Estimated by a model fitted to DFT

Calculations on the hexagonal WN(101̄0)/monoclinic Pb₂O₃(102̄) interface with ML-estimated r²SCAN+rVV10 (remark: this method failed a lab check: work of separation) yield a work of separation of 1.01 J/m².
Calculations on the orthorhombic InS(101)/hexagonal GaS(0001) interface with ML-estimated r²SCAN+rVV10 yield a work of separation of 0.33 J/m².
With ML-estimated r²SCAN+rVV10, we obtain for the monoclinic Cu₂SiS₃(010)/SiC(110) [F4̄3m] interface a work of separation of 1.73 J/m².
With ML-estimated r²SCAN+rVV10, we obtain for P63/mmc TiSe(10-10) on Cmcm CaTi2O4(001) a work of separation of 1.02 J/m².
Calculations on Sn(100) in contact with WSi₂(101) with ML-estimated r²SCAN+rVV10 (remark: this method has passed no lab check, and failed one on pairs that react) yield a work of separation of 1.66 J/m².
Calculations on the tetragonal V₅Si₃(100)/cubic GeTe(100) interface with ML-estimated r²SCAN+rVV10 (remark: this method failed a lab check: work of separation) yield a work of separation of 3.26 J/m².
Calculations on Fdd2 PtF4(110) on I41/a SrMoO4(101) with ML-estimated r²SCAN+rVV10 yield a work of separation of 0.81 J/m².
Calculations on I41/amd Sn(101) on P2/c ZnWO4(110) with ML-estimated r²SCAN+rVV10 (remark: this method failed a lab check: work of separation) yield a work of separation of 0.69 J/m².
Calculations on the cubic Rb₂SnCl₆(111)/rhombohedral GeSb₂Te₄(0001) interface with ML-estimated r²SCAN+rVV10 yield a work of separation of 0.23 J/m².
With ML-estimated r²SCAN+rVV10, we obtain for the cubic TiRu(100)/tetragonal TiAl₃(101) interface a work of separation of 4.57 J/m².
With ML-estimated r²SCAN+rVV10, we obtain for the monoclinic Pt₃Si(101̄)/tetragonal CoPt(001) interface a work of separation of 3.68 J/m².
Calculations on Fm-3m Al(110) on Fm-3m NaCl(100) with ML-estimated r²SCAN+rVV10 (remark: this method failed a lab check: work of separation) yield a work of separation of 0.25 J/m².
With ML-estimated r²SCAN+rVV10, we obtain for the cubic CoAl(100)/pyrite-type RuTe₂(100) interface (remark: this method failed a lab check: work of separation) a work of separation of 2.99 J/m².
Calculations on R-3c LaAlO3(0001) on Pnma BaI2(001) with ML-estimated r²SCAN+rVV10 yield a work of separation of 0.86 J/m².
Calculations on the cubic SrTl(111)/hexagonal WC(112̄0) interface with ML-estimated r²SCAN+rVV10 yield a work of separation of 2.53 J/m².
With ML-estimated r²SCAN+rVV10, we obtain for the fcc Al(111)/cubic AgCl(100) interface (remark: this method failed a lab check: work of separation) a work of separation of 0.97 J/m².